Crystal, Symmetry, Theory, Remark, Result
Ba3Rh2O9, P63/mmc, ML-r²SCAN+U, without LO-TO splitting, highest optical phonon frequency at Γ 740 cm⁻¹
ScCo2Cu7Ni7P7, C2, ML-PBEsol+SOC, -, room-temperature resistivity 52 μΩ-cm